Crystal & Symmetry & System & Functional & Result \\
\hline
monolayer arsenene on Bi(01-12) & - & - & ML-r²SCAN+rVV10 & unrelaxed W_sep 0.34 J m-2 \\
LuFe2Si2 & No. 187 & - & ML-PBEsol & room-temperature resistivity 28.9 uOhm cm \\
(20-21)-oriented Ta6MnSn2 surface & No. 189 & - & ML-r2SCAN & E_surf 2.09 J m-2 \\
(0 1 0)-oriented Cs2SeS4 surface & No. 70 & from the bulk band edges & ML-r2SCAN & VBM depth below vacuum 5.00 eV \\